Q: What does ML-r2SCAN give for Cs2MoO4 [Fd-3m, #227]?
A: The estimated band gap is 5.07 eV.